Learned estimates of DFT results for known or invented materials (not simulated directly).

compound, space group, theory, E_form [eV/atom]
CsAlP2Se8S5, C2, ML-r2SCAN+rVV10, -0.44
germanium disulfide, P-3m1, ML-r2SCAN+rVV10, -0.28